Formula & Symmetry & Method & Valence band maximum below the vacuum level [eV] \\
\hline
tetragonal Be$_{4}$ZnTe$_{5}$(121) surface & I$\bar{4}$ & ML-r2SCAN+rVV10 & 5.59 \\
cubic calcium indate(100) surface & Fd$\bar{3}$m & ML-DFT (r2SCAN) & 5.43 \\